Values estimated by a neural network for real and hypothetical materials (not first-principles results)

compound; space group; case; functional; remark; acceptor level (-1/0) above Ev [eV]
hafnium diselenide; #164; Sc_Hf; ML-r2SCAN+rVV10 with HSE06 band edges; further charges may be stable; 0.00
Sr2MgN18; #111; H_i; ML-r2SCAN with HSE06 band edges; further charges may be stable; 2.94
zinc metagermanate; #148; N_O; ML-r2SCAN with HSE06 band edges; further charges may be stable; 2.34
germanium phosphide; #12; Si_P; ML-HSE06 hybrid DFT; further charges may be stable; 0.06
Y3Ag3Sb4; #220; V_Ag; ML-r2SCAN with HSE06 band edges; further charges may be stable; 0.00
KRbNaAlO3; P-1; K on Na's site; ML-HSE06 hybrid DFT; further charges may be stable; 4.73
Sr3SiF10; Cmcm; B on Si's site; ML-HSE06 hybrid DFT; further charges may be stable; 2.12
NbVO5; #14; vanadium on the niobium site; ML-HSE06 hybrid DFT; further charges may be stable; 2.33
InGa3F12; R-3c; S on F's site; ML-r2SCAN with HSE06 band edges; further charges may be stable; 5.18
Ca4Ta2O9; #176; F_O; ML-r2SCAN with HSE06 band edges; further charges may be stable; 5.31
Rb2Ag4S3; C2/m; Rb vacancy; ML-r2SCAN with HSE06 band edges; further charges may be stable; 0.03
zinc silicon phosphide; #122; Nd_Zn; ML-HSE06 hybrid DFT; "further charges may be stable; 4f levels left out"; 2.03